Crystal	Symmetry	Theory	Remark	Result
In0.9375Al0.0625As/AlP0.625Sb0.375 on In0.625Al0.375As(001)	-	ML-HSE06 + SOC	this method failed a lab check	valence band offset ΔEv (positive if lower in the second layer) 0.11 eV
Au3 Mn1 Zn2	P4/mmm	ML-DFT (r2SCAN)	-	estimated VBM–CBM gap 0.00 eV